Estimates from a network trained on simulations for real and hypothetical materials (not simulated directly).

When Fm-3m Pt(111) on P-62m SrP(10-10) is calculated with ML-r²SCAN+rVV10 with HSE06 band edges (remark: this method failed a lab check), the φ$_{Bn}$ is 0.5 eV.

When a cubic Ir(110) contact to antifluorite Na$_2$Te(110), lattice match 2 is calculated with ML-r²SCAN+rVV10 with HSE06 band edges (remark: this method failed a lab check), the φ$_{Bn}$ is 0.7 eV.

When an orthorhombic MoP$_2$(010) contact to orthorhombic Sr$_2$Ta$_2$O$_7$(010) is calculated with ML-r²SCAN+rVV10 with HSE06 band edges (remark: this method failed a lab check), the φ$_{Bn}$ is 1.4 eV.

When P-6m2 ZrTe(10-10) on Fd-3m ZnAl2O4(100) is calculated with ML-r²SCAN+rVV10 with HSE06 band edges (remark: this method failed a lab check), the φ$_{Bn}$ is 1.6 eV.